Learned estimates of DFT results for materials that may not exist (not first-principles results).

RhNbV2 (space group P42/mmc)
functional: ML-r2SCAN meta-GGA
predicted band gap: 0.00 eV